Formula; Symmetry; Functional; Absorption coefficient at 589 nm from direct transitions [per μm]
Gd(OH)2Cl; P21/m; ML-r2SCAN+rVV10 shifted to the HSE06 gap; 0.0
BaCuNi2F8; Cmmm; ML-r2SCAN+U shifted to the HSE06 gap; 0.0
BiUO4; P21/c; ML-r2SCAN+U shifted to the HSE06 gap; 0.0
Cu2CoGeS4; Pc; ML-r2SCAN shifted to the HSE06 gap; 6.3
triclinic KAl(SeO4)2; P-1; ML-r2SCAN+U shifted to the HSE06 gap; 0.0
monoclinic TeSeO4; C2/c; ML-r2SCAN+rVV10 shifted to the HSE06 gap; 0.0
trigonal Ba2(OH)2ICl; P3m1; ML-r2SCAN shifted to the HSE06 gap; 0.0
NaB21H18; C2; ML-r2SCAN shifted to the HSE06 gap; 0.0
hexagonal RbSnP; P6_3mc; ML-r2SCAN+rVV10 shifted to the HSE06 gap; 4.5
monoclinic ordered Ba0.4Sr0.6P2PdO8; C2/m; ML-r2SCAN+U shifted to the HSE06 gap; 0.0
orthorhombic AcAlGeO5; Pbam; ML-r2SCAN shifted to the HSE06 gap; 0.0
orthorhombic SrPbAl2O6; Amm2; ML-r2SCAN shifted to the HSE06 gap; 0.0
rhombohedral Sr14La8Lu2V7N31; R-3c; ML-r2SCAN shifted to the HSE06 gap; 0.0
tetragonal FrNaCdSe2; I-4m2; ML-r2SCAN+rVV10 shifted to the HSE06 gap; 0.5
C4H4Mo2Nb2O6; Pbca; ML-r2SCAN+rVV10 shifted to the HSE06 gap; 2.4
orthorhombic BiKPdS3; P2_12_12_1; ML-r2SCAN shifted to the HSE06 gap; 0.8
tetragonal CsAcV2O7; P4/mmm; ML-r2SCAN+U shifted to the HSE06 gap; 0.0
Sr2ScSnS8; P-1; ML-r2SCAN shifted to the HSE06 gap; 2.7
KIn5S8; Cm; ML-r2SCAN shifted to the HSE06 gap + SOC; 0.5
orthorhombic K2Cu2SnTe4; Fmm2; ML-r2SCAN+rVV10 shifted to the HSE06 gap; 20.9
monoclinic Ba4GaGe6As9; P2_1/m; ML-r2SCAN+rVV10 shifted to the HSE06 gap; 11.1
orthorhombic Rb2UO2(BO3); Cmcm; ML-r2SCAN+U shifted to the HSE06 gap; 0.0
monoclinic MgIn2I8; Cc; ML-r2SCAN shifted to the HSE06 gap + SOC; 0.0
Cs3KV3H6Br7; R-3m; ML-r2SCAN+rVV10 shifted to the HSE06 gap; 0.0
tetragonal KNa4Pa2Br13; P4_2/mnm; ML-r2SCAN+rVV10 shifted to the HSE06 gap; 0.0
monoclinic Dy3NSe3; P2_1/c; ML-r2SCAN+rVV10 shifted to the HSE06 gap; 0.0
orthorhombic Ca3Mg3Hg9BiPO15; Imm2; ML-r2SCAN shifted to the HSE06 gap; 0.2
orthorhombic CdI; Pnnm; ML-r2SCAN+rVV10 shifted to the HSE06 gap; 0.0
rhombohedral K3AsF6; R3; ML-r2SCAN shifted to the HSE06 gap; 0.0
monoclinic Se7H3F3O2; P2_1/c; ML-r2SCAN+rVV10 shifted to the HSE06 gap; 0.0
triclinic Ba2CeSbS6; P-1; ML-r2SCAN+U shifted to the HSE06 gap; 1.2
cubic Rb3SbS3; P2_13; ML-r2SCAN+rVV10 shifted to the HSE06 gap; 0.0